Q: What does ML-r2SCAN meta-GGA give for ZnIrNiY2 in #44?
A: The reflectivity at 550 nm is 48.7 %.

Q: What does ML-r2SCAN meta-GGA give for NiCoTe2 in #194?
A: The formation energy E_f calculated with spin–orbit coupling (SOC) is -0.08 eV atom⁻¹.

Q: What does ML-r2SCAN meta-GGA give for Zr2O3 in Cmmm?
A: The interband ε2 at 0.5 eV is 15.3.

Q: What does ML-r2SCAN meta-GGA give for Ga3Au4AgSc2 in #115?
A: The DOS(EF) is 0.478 per eV per atom.

Task: estimate the ML-r²SCAN+rVV10 result for a cubic Ir (110)/hexagonal Ru (10-11) stack, lattice match 3.
Answer: contact potential difference Φ(film) − Φ(substrate) 0.02 eV

Q: What does ML-r²SCANh give for Na12Cs2S7 in #147?
A: The predicted Eg^SOC is 3.29 eV.

Q: What does ML-r²SCAN+rVV10 give for the CuGdBaTe3 (011) surface in #63?
A: The predicted band gap at the surface is 0.55 eV.

Task: estimate the ML-r²SCAN with HSE06's shift result for amorphous Si62Zn25Ge13 oxide (remark: a learned potential made the glass; this method failed a lab check).
Answer: refractive index at 633 nm 1.569